crystal, space group, case, theory, remark, result
Ca3Sb2O, Cmcm, (150) surface, ML-r²SCAN+rVV10, -, surface energy 0.72 J/m^2
Ti₃C₂Cl₂/monolayer α-In₂Se₃ (tetrahedral In down) junction, -, -, ML-r²SCAN+rVV10, -, work of adhesion W_adh for rigid separation 0.22 J/m^2
amorphous La40Si29Ta21Al10 oxide, -, -, ML-r²SCAN, a learned potential made the glass, per-atom formation energy -3.31 eV/atom
RuAl(110)/monolayer InSe junction, -, -, ML-r²SCAN+rVV10 with HSE06 band edges, this method failed a lab check, Schottky barrier Φn 0.84 eV
Ca₄LaRu, No. 140, (001) slab, ML-r²SCAN, -, work function Φ 2.70 eV
crystalline MoSc on amorphous SiO2, -, -, ML-r²SCAN, a learned potential made the glass, work of adhesion Wad for rigid separation 3.53 J/m^2
GaSb/Hg₀.₃₇₅Cd₀.₆₂₅S₀.₆₂₅Te₀.₃₇₅ heterojunction on a (001) Hg₀.₁₂₅Mg₀.₈₇₅Se substrate, -, -, ML-HSE06 + SOC, this method failed a lab check, valence band offset (GaSb relative to Hg₀.₃₇₅Cd₀.₆₂₅S₀.₆₂₅Te₀.₃₇₅) 0.96 eV
BaHoNaS₃, No. 12, -, ML-HSE, -, ion-clamped dielectric constant 4.69
Cu₇Fr, No. 12, (100) slab, ML-r²SCAN+rVV10, -, work function Φ 2.12 eV
Ga₅Mg₆Zn, No. 65, (201) slab, an ML model of the study of adsorption in HSE06 (starting from r²SCAN's structures), -, OH adsorption energy (HSE06) -1.16 eV
stack of two ZrPdSe₄ monolayers, -, -, ML-r²SCAN+rVV10, this method failed a lab check, W_sep 0.339 J/m^2
LiTiO2, P-1, "Li and Ti on each other's sites, charge: 0", ML-r²SCAN, -, close anti-site pair energy 1.17 eV